ML estimates

When LaMgNbNiO₆ in F4̄3m, cubic is calculated with ML-r2SCAN + spin-orbit coupling, the conduction-band spin-splitting coefficient α is 0.0468 eV Å.
We ran ML-r2SCAN + spin-orbit coupling on CsTe in P2₁2₁2₁, orthorhombic and found that its conduction-band spin-splitting coefficient α is 0.1663 eV Å.
We ran ML-r2SCAN + spin-orbit coupling on BiLaO₃ in R3c, rhombohedral and found that its conduction-band spin-splitting coefficient α is 1.0429 eV Å.
We ran ML-r2SCAN + spin-orbit coupling on ClFrO₆S₄ in R3c, rhombohedral and found that its conduction-band spin-splitting coefficient α is 0.0703 eV Å.
When B₁₂Cs₃H₁₂I in R3̄m, rhombohedral is calculated with ML-r2SCAN + spin-orbit coupling, the conduction-band spin-splitting coefficient α is 0.0000 eV Å.
We ran ML-r2SCAN + spin-orbit coupling on FH₁₆NSi₁₈ in P1̄, triclinic and found that its conduction-band spin-splitting coefficient α is 0.0000 eV Å.
When CdO₆S₂Sr in P2₁/c, monoclinic is calculated with ML-r2SCAN + spin-orbit coupling, the conduction-band spin-splitting coefficient α is 0.0000 eV Å.
We ran ML-r2SCAN + spin-orbit coupling on Br₂₀K₃Na₂Y₅ in C2, monoclinic and found that its conduction-band spin-splitting coefficient α is 0.0656 eV Å.
When Be₃MoO₆ in R3̄, rhombohedral is calculated with ML-r2SCAN + spin-orbit coupling, the conduction-band spin-splitting coefficient α is 0.0000 eV Å.
When Li₆NaO₆Sb in R3̄m, rhombohedral is calculated with ML-r2SCAN + spin-orbit coupling, the conduction-band spin-splitting coefficient α is 0.0000 eV Å.
When Ag₂O₆TeZr in Fm3̄m, cubic is calculated with ML-r2SCAN + spin-orbit coupling, the conduction-band spin-splitting coefficient α is 0.0000 eV Å.
When Ba₂O₆PaSc in Fm3̄m, cubic is calculated with ML-r2SCAN + spin-orbit coupling, the conduction-band spin-splitting coefficient α is 0.0000 eV Å.
We ran ML-r2SCAN + spin-orbit coupling on CaH₂O₈S₂ in P2₁/c, monoclinic and found that its conduction-band spin-splitting coefficient α is 0.0000 eV Å.
We ran ML-r2SCAN + spin-orbit coupling on AgN₂NaO₆ in P2₁/c, monoclinic and found that its conduction-band spin-splitting coefficient α is 0.0000 eV Å.
When Mg3Y2UN6 in Pm is calculated with ML-r2SCAN + spin-orbit coupling, the conduction-band spin-splitting coefficient α is 0.1198 eV Å.
When La₄O₄Te₃ in C2/m, monoclinic is calculated with ML-r2SCAN + spin-orbit coupling, the conduction-band spin-splitting coefficient α is 0.0000 eV Å.
We ran ML-r2SCAN + spin-orbit coupling on As₂BCsRb₂ in C2/c, monoclinic and found that its conduction-band spin-splitting coefficient α is 0.0000 eV Å.
We ran ML-r2SCAN + spin-orbit coupling on As₄GeMg₃Sr in I4₁/a, tetragonal and found that its conduction-band spin-splitting coefficient α is 0.0000 eV Å.
When B₂CdO₆Th in R3̄, rhombohedral is calculated with ML-r2SCAN + spin-orbit coupling, the conduction-band spin-splitting coefficient α is 0.0000 eV Å.
We ran ML-r2SCAN + spin-orbit coupling on CrNa₂S₄Sc in P2/m, monoclinic and found that its conduction-band spin-splitting coefficient α is 0.0000 eV Å.
When NaPbAcBr6 in P-31c is calculated with ML-r2SCAN + spin-orbit coupling, the conduction-band spin-splitting coefficient α is 0.0000 eV Å.
When AlAuPbS₃ in P2₁/m, monoclinic is calculated with ML-r2SCAN + spin-orbit coupling, the conduction-band spin-splitting coefficient α is 0.0000 eV Å.
When C13H6F5Br in P-1 is calculated with ML-r2SCAN + spin-orbit coupling, the conduction-band spin-splitting coefficient α is 0.0000 eV Å.
When F₆Ge₂Mg in C2/c, monoclinic is calculated with ML-r2SCAN + spin-orbit coupling, the conduction-band spin-splitting coefficient α is 0.0000 eV Å.